1. TiSi (110)/CuGaS2 (110): ML-r2SCAN+rVV10 (remark: this method failed a lab check) work per unit area to separate the interface into two free surfaces 1.46 J/m2
2. SrMg (110)/Hf2N2S (0001), fit 2: ML-r2SCAN+rVV10 (remark: this method failed a lab check) work per unit area to separate the interface into two free surfaces 1.43 J/m2
3. CsCuO (100)/Se (10-10): ML-r2SCAN+rVV10 (remark: this method failed a lab check) work per unit area to separate the interface into two free surfaces 0.42 J/m2
4. cubic ZnS (110)/SiC2N4 (100): ML-r2SCAN+rVV10 (remark: this method failed a lab check) work per unit area to separate the interface into two free surfaces 0.71 J/m2
5. Lu (10-10)/V2GaC (0001): ML-r2SCAN+rVV10 (remark: this method failed a lab check) work per unit area to separate the interface into two free surfaces 3.44 J/m2
6. Pt (111)/SrS2 (100): ML-r2SCAN+rVV10 (remark: this method failed a lab check) work per unit area to separate the interface into two free surfaces 1.88 J/m2
7. Zr2InN (0001)/hexagonal BN (0001): ML-r2SCAN+rVV10 (remark: this method failed a lab check) work per unit area to separate the interface into two free surfaces 0.84 J/m2
8. rhombohedral GeTe (11-20)/cubic GeTe (100): ML-r2SCAN+rVV10 (remark: this method failed a lab check) work per unit area to separate the interface into two free surfaces 0.56 J/m2
9. NdAlO3 (10-14)/CuInS2 (101): ML-r2SCAN+rVV10 (remark: this method failed a lab check) work per unit area to separate the interface into two free surfaces 1.00 J/m2
10. Zr3Al3C5 (0001)/trigonal SiO2 (10-11), fit 4: ML-r2SCAN+rVV10 (remark: this method failed a lab check) work per unit area to separate the interface into two free surfaces 2.88 J/m2
11. Fm-3m SrS(100) on Fm-3m Rb2Te(110): ML-r2SCAN+rVV10 (remark: this method failed a lab check) work per unit area to separate the interface into two free surfaces 0.36 J/m2
12. InGaN2 (100) [wurtzite (11-20)]/Cu (100): ML-r2SCAN+rVV10 (remark: this method failed a lab check) work per unit area to separate the interface into two free surfaces 2.34 J/m2
13. YbIn (111)/BaMg2P2 (0001): ML-r2SCAN+rVV10 (remark: this method failed a lab check) work per unit area to separate the interface into two free surfaces 1.35 J/m2
14. Fm-3m VH2(110) on R-3m PtTe(0001): ML-r2SCAN+rVV10 (remark: this method failed a lab check) work per unit area to separate the interface into two free surfaces 1.24 J/m2
15. Ba2BiSbO6 (10-11)/BeO (10-10): ML-r2SCAN+rVV10 (remark: this method failed a lab check) work per unit area to separate the interface into two free surfaces 0.89 J/m2
16. GeS (001)/Au (100): ML-r2SCAN+rVV10 (remark: this method failed a lab check) work per unit area to separate the interface into two free surfaces 1.04 J/m2
17. Pn-3m Cu2O(111) on Fm-3m CaF2(111), fit 2: ML-r2SCAN+rVV10 (remark: this method failed a lab check) work per unit area to separate the interface into two free surfaces 0.75 J/m2
18. Fe3Si (110)/InSb (110): ML-r2SCAN+rVV10 (remark: this method failed a lab check) work per unit area to separate the interface into two free surfaces 1.78 J/m2
19. MoSi2 (001)/La2SiO5 (010): ML-r2SCAN+rVV10 (remark: this method failed a lab check) work per unit area to separate the interface into two free surfaces 1.09 J/m2
20. Fm-3m Pt(100) on I-42d CuInS2(110), fit 2: ML-r2SCAN+rVV10 (remark: this method failed a lab check) work per unit area to separate the interface into two free surfaces 2.28 J/m2
21. TaSe3 (001)/BaTaO3 (111) (Pm-3m): ML-r2SCAN+rVV10 (remark: this method failed a lab check) work per unit area to separate the interface into two free surfaces 2.39 J/m2
22. hexagonal GaN (11-20)/BaAu2O4 (100): ML-r2SCAN+rVV10 (remark: this method failed a lab check) work per unit area to separate the interface into two free surfaces 2.06 J/m2
23. CaO (100)/polar orthorhombic ZrO2 (100): ML-r2SCAN+rVV10 (remark: this method failed a lab check) work per unit area to separate the interface into two free surfaces 1.33 J/m2
24. Gd2Ti2O7 (100)/AgCu2PS4 (010): ML-r2SCAN+rVV10 (remark: this method failed a lab check) work per unit area to separate the interface into two free surfaces 0.71 J/m2